Estimates, from a fitted model

For each compound: ML-estimated forbidden gap [eV]; ML-estimated thermal conductivity [W/mK]; ML-estimated formation enthalpy [eV atom⁻¹]; ML-estimated shear modulus [gigapascals]; ML-estimated Debye θ [kelvin]
tin tungsten oxide (Sn15W3O14) (space group Cm): 1.2 2.05 -1.3 31.1 261
ZrNI0.99Cl0.01: 2.2 5.3 -1.6 26.7 229
Lu0.6Eu0.4VO4: 3.3 5.1 -3.1 51 393
Ce3Sb5O12: 2.2 1.92 -2.4 29.1 291
Cu3O6S (space group R3): 2.6 2.76 -1.1 33.5 375
Pr2K2As2Se9: 1.7 0.75 -1.1 12.3 180
NaSbSi2Te6: 0.9 0.59 -0.28 12.1 165
cesium phosphide (Cs3P) (space group Fm-3m): 1.2 0.50 -0.39 5.4 108
barium gadolinium scandium oxide (BaGd1.95Sc0.05O4): 4.9 1.53 -3.6 55 346
Cs2FeCl5 (space group Pnma): 2.4 0.95 -1.7 6.8 149
scandium thallium silver sulfide (ScTl0.8Ag0.2S2) (space group P63/mmc): 1.6 1.16 -1.5 30.4 256
CsVCu2S4: 1.5 1.30 -0.9 15.2 232
Ga3Pb3WCl3O8: 3.6 1.04 -1.8 21.6 228
lithium manganese iron chloride (Li6Mn0.2Fe0.8Cl8): 3.7 1.48 -1.9 16.1 333
platinum gold fluoride (Pt0.96Au0.04F4): 2.0 2.56 -1.4 15.3 210
KSiPbO3F: 4.5 1.36 -2.5 24.9 293
aluminum scandium oxide (Al0.5Sc1.5O3): 6.2 9.6 -3.8 97 729
SrCaCrF7: 4.5 1.46 -3.7 32.6 398
InTeSe2Cl (space group R-3m): 1.7 0.63 -0.50 12.2 164
Ba2GaSbS4.8Te0.2: 2.3 0.76 -1.4 19.1 225
EuCu1.5Ag0.5GeS4: 2.3 0.99 -1.0 26.3 269
cesium technetium oxide (CsTcO4): 3.8 1.55 -1.8 7.7 170
sodium zinc indium selenide (Na0.9Zn0.1InSe2): 2.6 0.90 -0.9 18.6 208
LiYTb4SiS10: 2.7 1.03 -2.0 34.4 301
thallium silver gallium selenide (TlAgGa2Se4): 1.7 0.491 -0.56 16.6 184
strontium samarium tantalum oxide (Sr2SmTaO6): 4.4 2.10 -3.4 71 411
SnBrF: 3.5 0.83 -1.6 9.8 146
Cu1.9008S0.0192O0.96N0.12: 2.4 2.22 -0.49 16.1 222
GeP2S6: 2.8 2.84 -0.33 8.8 204
CsH2Br3O9: 5.2 0.95 -0.45 9.9 208
strontium tantalum zinc oxide (Sr3Ta2ZnO9): 4.5 2.32 -3.1 64 364
Ba3BiS3F3: 1.9 1.01 -2.7 25.5 239